Estimates, from a fitted model

For each compound: ML-estimated Debye temperature [K]; ML-estimated volume per atom [Å³ per atom]
orthorhombic GdPdGe (space group Pnma, #62) = 260 19.6
Pr(Te$_{3}$Ru)$_{4}$ = 240 25
Ce$_{2}$Gd$_{2}$Ta$_{2}$Co$_{4}$O$_{15}$ = 400 12.1
LaAl$_{4}$NiC$_{2}$ = 530 14.8
Sr$_{5}$LaO$_{6}$ = 400 17.2
Rb$_{3}$CdGe$_{4}$ = 170 33
Co$_{6}$Mn$_{6}$C = 430 11.4
Hf$_{5}$Bi$_{3}$ = 180 23
GeNi$_{2}$S$_{4}$ = 350 16.7
CoNiGe = 370 11.7
Sr$_{2}$CaCdCu$_{2}$O$_{6}$ = 410 13.7
LaSnPd2 = 190 21
Ca$_{2}$AsGa$_{3}$ = 300 22
Co$_{0.1}$Ir$_{0.9}$ = 400 13.9
Ba$_{3}$Fe$_{4}$Si$_{16}$ = 450 17.2
Nd3TiO7 = 440 14.1
LiB$_{4}$ = 1100 8.5
Mn2GaB2Ir5 = 310 12.6
FeMn3Nb2 = 420 13.6
Mn1.4Co0.75Ir5B2 = 300 12.2
GdN$_{6}$ = 300 14.1
Sb$_{2}$Zn$_{2}$Mg = 230 24
PdMn$_{2}$ = 340 14.8
SrMn$_{2}$PO$_{2}$ = 380 15.0